Formula  Symmetry  Theory  Surface formation energy [J m-2]
(001) RbMnCuAs2 surface  I-4m2, #119  ML-DFT-r2SCAN  0.3